Rough figures, taken from calculations and perturbed at random

Formula, System, Method, Remark, Energy released by the reaction S_O(0) + Si_Hf(-2) → S_O–Si_Hf(-2) [eV]
monoclinic HfO2, S in place of one O atom next to Si at a Hf site, approximate HSE06, some electrons of S_O–Si_Hf(-2) may be the host's own; some electrons of Si_Hf(-2) may be the host's own; a level of S_O–Si_Hf may be missing, 1.16